crystal; theory; remark; formation energy E_f [eV atom⁻¹]
amorphous Y45Si31Cr24 oxide; ML-r²SCAN; a learned potential made the glass; -3.06
non-crystalline As22Ge30Se48; ML-r2SCAN+D3; a learned potential made the glass; -0.08
non-crystalline As43Ge15S42; ML-r2SCAN+D3; a learned potential made the glass; -0.07
amorphous As42S58; ML-r2SCAN+D3; a learned potential made the glass; -0.06